Sr3As4 (space group Fdd2), Pb_As defect, in the growth that favours it most; ML-r2SCAN+rVV10 with HSE06 band edges (remark: further charges may be stable); formation energy with Fermi level at valence band top (charge -1) 1.82 eV
BaCa2(CO3)2F2 (space group Cmcm), Ni on Ca's site, in the growth that favours it most; ML-r2SCAN with HSE06 band edges (remark: further charges may be stable); formation energy with Fermi level at valence band top (charge -1) 5.64 eV
CdZnS2 (space group Pna21), Ni on Zn's site, in the growth that favours it most; ML-r2SCAN with HSE06 band edges (remark: further charges may be stable); formation energy with Fermi level at valence band top (charge -1) 2.81 eV
Ba4Sr2Si3O12 (space group P-1), Si_Ba defect, in the growth that favours it most; ML-r2SCAN with HSE06 band edges (remark: further charges may be stable); formation energy with Fermi level at valence band top (charge -1) 8.66 eV
ordered Mg0.5Cd0.5Te (space group P-4m2), Te_i defect, in the growth that favours it most; ML-r2SCAN with HSE06 band edges (remark: further charges may be stable); formation energy with Fermi level at valence band top (charge -1) 4.12 eV
BaGa2As2 (space group P21/c), H_i defect, in the growth that favours it most; ML-r2SCAN+rVV10 with HSE06 band edges (remark: further charges may be stable); formation energy with Fermi level at valence band top (charge -1) 2.36 eV
CuScSeS (space group I212121), S vacancy, in the growth that favours it most; ML-r2SCAN with HSE06 band edges (remark: further charges may be stable); formation energy with Fermi level at valence band top (charge -1) 4.65 eV
Hf3SiO8 (space group I-42m), Ni_Hf defect, in the growth that favours it most; ML-r2SCAN with HSE06 band edges (remark: further charges may be stable); formation energy with Fermi level at valence band top (charge -1) 4.29 eV
NaP (space group P212121), O_P defect, in the growth that favours it most; ML-r2SCAN with HSE06 band edges (remark: further charges may be stable); formation energy with Fermi level at valence band top (charge -1) 3.12 eV
Ba2TiS4 (space group P21/m), interstitial H, in the growth that favours it most; ML-r2SCAN+rVV10 with HSE06 band edges (remark: further charges may be stable); formation energy with Fermi level at valence band top (charge -1) 4.12 eV
LiB13C2 (space group Imma), interstitial H, in the growth that favours it most; ML-r2SCAN with HSE06 band edges (remark: further charges may be stable); formation energy with Fermi level at valence band top (charge -1) 4.04 eV
Li3BS3 (space group Pnma), Si_B defect, in the growth that favours it most; ML-r2SCAN with HSE06 band edges (remark: further charges may be stable); formation energy with Fermi level at valence band top (charge -1) 4.69 eV